# Approximate values from a learned model for materials that may not exist

ML-r2SCAN+U predicts that LaRhWO6 (C2/m) has a modulus of elasticity in tension of 136 GPa.